Estimated by a model fitted to DFT

| formula | space group | system | functional | result |
|---|---|---|---|---|
| rutile TiO2 | P42/mnm | B on Ti's site next to Li on Ti's site | surrogate HSE06 | binding energy (positive if they attract) (Fermi level at the host's own trapped hole's level) 1.01 eV |
| gallium nitride (GaN) | - | N_{Ga}-P_{N} associate | ML-predicted HSE06 | binding energy (positive if they attract) (N_Ga(0) + P_N(0) → N_Ga–P_N(0)) 1.98 eV |